These calculated values have been blurred a little, so none is exact

{"compound": "HfO2", "space_group": "Pca21", "system": "Ti-on-Hf substitution and the Sr-on-Hf substitution on neighbouring sites", "method": "approximate HSE06", "thermodynamic -3/-4 level above the valence band [eV]": 5.81}
{"compound": "alpha-Al2O3", "space_group": "R-3c", "system": "Y on the Al sublattice as a nearest neighbour of an empty O lattice site", "method": "approximate HSE06", "E_B (neutral) [eV]": 1.18}
{"compound": "wurtzite GaN", "system": "interstitial F beside Ca replacing a Ga atom", "method": "approximate HSE06", "remark": "Ca_Ga–F_i can rearrange into a lower defect", "-1/-2 level, VBM-referenced [eV]": 1.07}
{"compound": "4H-SiC", "system": "nearest-neighbour configuration of a single O atom replacing C and C on the Si sublattice", "method": "approximate HSE06", "binding energy associated with C_Si(0) + O_C(+2) → C_Si–O_C(+2) [eV]": 2.17}